# Predictions of a model fitted to DFT (not calculations)

an ML model of a dielectric-dependent hybrid+SOC gives the SrTiO3/K0.5Na0.5NbO3 heterojunction grown on SrZr0.25Sn0.75O3(001) (remark: this method failed a lab check) a conduction band discontinuity ΔEc (positive if higher in K0.5Na0.5NbO3) of -0.5 eV. ML-DFT (r2SCAN) gives the (100) surface of La2Ti3O9 (space group Fd-3m) a surface energy of 1.1 J/m2. ML-DFT (r2SCAN) predicts that the (20-21) surface of ScAu4Zn6 (space group P-6m2) has an energy of hydrogen adsorption with the regularized-restored SCAN (r²SCAN) functional of -0.3 eV. ML-DFT (r2SCAN) predicts that Ca6Ga2SSe3Si10 (space group P-1) has an estimated Eg of 0.7 eV. ML-hybrid DFT (HSE06) predicts that Si on N's site in SrSi7N10 (space group Pc) (remark: further charges may be stable) has a (0/1-) charge transition level above the VBM of 3.0 eV. ML-PBEsol+SOC gives YPd2Ga2Ta (space group I4/mmm) a bulk resistivity at room temperature of 44 μΩ-cm. ML-RPBE predicts that the (10-10) surface plane of BeN4ScTa2 (space group P-3m1) has an E_ads(H) from RPBE of -0.8 eV. ML-DFT (r2SCAN) gives AcNSb2Sr3 (space group Immm) an electronic contribution to the dielectric constant from r2SCAN of 9. ML-DFT (r2SCAN) predicts that Cu2GaO7Sr2Y (space group Ima2) has a shear modulus of 63 GPa. ML-r2SCAN+rVV10 with HSE06 band edges predicts that Cd(0001) on ThO2(110) (fluorite structure) has a Schottky barrier to the conduction band of 2.9 eV. ML-r2SCAN+rVV10 gives CsS4SmSn (space group P2) (remark: 4f levels left out) an estimated Eg of 2.5 eV. ML-r2SCAN with HSE06 band edges predicts that the GaN(0001)–Co2Si interface (remark: this method failed a lab check) has a Schottky barrier to the conduction band of 1.0 eV.